Surrogate-model predictions

TiIr3(100)/Cu2GeTe3(010) by ML-predicted r²SCAN+rVV10 -> work of separation W_sep 2.78 J m-2